Estimated by a model fitted to DFT

WN (0001) (P6̄m2) on top of Mo₅Ge₃ (101) (I4/mcm) | ML-r2SCAN+rVV10 | work of separation: 5.76 J/m^2
TaN (101̄0) (P6̄m2) on top of YSF (0001) (P6₃/mmc) | ML-r2SCAN+rVV10 (remark: this method failed a lab check: work of separation) | work of separation: 0.66 J/m^2
Pm-3m RbAu(110) on Pm-3m SrTiO3(100) | ML-r2SCAN+rVV10 | work of separation: 0.8 J/m^2
Ce (111) on top of Hf-terminated orthorhombic perovskite-structured SrHfO₃ (010) | ML-r2SCAN+rVV10 (remark: this method failed a lab check: a work of adhesion's change between two substrates) | work of separation: 1.78 J/m^2
P4/mmm FePt(001) on P4/mmm K2PdCl4(001) | ML-r2SCAN+rVV10 (remark: this method failed a lab check: work of separation) | work of separation: 0.13 J/m^2
Fm-3m RbH(110) on Fd-3m ZnRh2O4(100) | ML-r2SCAN+rVV10 | work of separation: 2.29 J/m^2
P63/mmc MoSe2(0001) on P63/mmc MgMoN2(10-12) | ML-r2SCAN+rVV10 | work of separation: 0.35 J/m^2
F-43m VFeSb(110) on Pnnm PtO2(100) | ML-r2SCAN+rVV10 | work of separation: 3.46 J/m^2
Pa (110) (I4/mmm) on top of NbP (001) (I4₁md) | ML-r2SCAN+rVV10 | work of separation: 4.35 J/m^2
ScPd₃ (110) (Pm3̄m) on top of TaN (101̄0) (P6̄m2) | ML-r2SCAN+rVV10 | work of separation: 2.48 J/m^2
Fd-3m HfMo2(111) on Pm-3m HfIr3(111) | ML-r2SCAN+rVV10 | work of separation: 5.87 J/m^2
Li₃P (0001) (P6₃/mmc) on top of Na₂Se (111) (Fm3̄m) | ML-r2SCAN+rVV10 | work of separation: 0.46 J/m^2
P4/nmm BiOI(001) on Pbca PdSe2(001) | ML-r2SCAN+rVV10 | work of separation: 0.32 J/m^2
Ag (100) (Fm3̄m) on top of LiC (101) (Immm) | ML-r2SCAN+rVV10 (remark: this method failed a lab check: work of separation) | work of separation: 0.61 J/m^2
C2/m Ni3Sn4(001) on Fm-3m Ca(100) | ML-r2SCAN+rVV10 | work of separation: 1.84 J/m^2
MgB₂ (101̄0) (P6/mmm) on top of HfS₃ (001) (P2₁/m) | ML-r2SCAN+rVV10 (remark: this method failed a lab check: work of separation) | work of separation: 1.44 J/m^2
Ga₂Te₅ (101) (I4/m) on top of MgI₂ (011̄1) (P3̄m1) | ML-r2SCAN+rVV10 | work of separation: 0.19 J/m^2
RuO₂ (101) (P4₂/mnm) on top of PtSi (011) (Pnma) | ML-r2SCAN+rVV10 | work of separation: 2.34 J/m^2
NbB₂ (101̄1) (P6/mmm) on top of MgB₂ (101̄0) (P6/mmm) | ML-r2SCAN+rVV10 | work of separation: 3.32 J/m^2
Cu₂SnTe₃ (010) (Imm2) on top of SiSe₂ (010) (Ibam) | ML-r2SCAN+rVV10 (remark: this method failed a lab check: work of separation) | work of separation: 0.19 J/m^2
I4/mcm Zr2Ni(101) on P63/mmc Mg(0001) | ML-r2SCAN+rVV10 | work of separation: 2 J/m^2
AgMg (110) on top of thortveitite-structured Y₂Si₂O₇ (110) | ML-r2SCAN+rVV10 (remark: this method failed a lab check: a work of adhesion's change between two substrates) | work of separation: 1.05 J/m^2
CaO (100) (Fm3̄m) on top of RuSi (100) (P2₁3) | ML-r2SCAN+rVV10 | work of separation: 1.49 J/m^2
Ir (111) on top of rock salt-structured LiF (110) | ML-r2SCAN+rVV10 (remark: this method failed a lab check: a work of adhesion's change between two substrates) | work of separation: 0.63 J/m^2
BiOF (001) (P4/nmm) on top of SrMnO₃ (100) (Pm3̄m) | ML-r2SCAN+rVV10 | work of separation: 1.68 J/m^2
Au (001) on top of rock salt-structured NbN (110) | ML-r2SCAN+rVV10 (remark: this method has passed no lab check, and failed one on pairs that react) | work of separation: 2.54 J/m^2
Gd₃NbO₇ (010) (Cmcm) on top of HfZrO₄ (001) (P1̄) [baddeleyite (001)] | ML-r2SCAN+rVV10 | work of separation: 1.95 J/m^2
NbGa₃ (101) (I4/mmm) on top of Ti₃AlC₂ (0001) (P6₃/mmc) | ML-r2SCAN+rVV10 | work of separation: 3.76 J/m^2
P-3m1 Ta2C(01-11) on I4/mmm NbPd3(101) | ML-r2SCAN+rVV10 | work of separation: 4.01 J/m^2
CdZnTe₂ (100) (P4̄m2) [zincblende (110)] on top of FeSi (100) (P2₁3) | ML-r2SCAN+rVV10 | work of separation: 1.18 J/m^2
Hf₃Al₃C₅ (0001) (P6₃/mmc) on top of NbP (101) (I4₁md) | ML-r2SCAN+rVV10 | work of separation: 2.68 J/m^2
P63/mmc Ho(0001) on I4/mcm Ni2B(101) | ML-r2SCAN+rVV10 | work of separation: 4.18 J/m^2